Estimates, from a fitted model

The ML-estimated index n of Lu2Se3 is usually quoted as 2.6. The ML-estimated electrical resistivity ρ of Nd₃Sn₁₃Ir₄ is usually quoted as 114 μΩ·cm. The ML-estimated E_g of MnVAsSeS is usually quoted as 0.25 electronvolts. The ML-estimated formation enthalpy of SnIrO₄ is usually quoted as -1.34 eV per atom.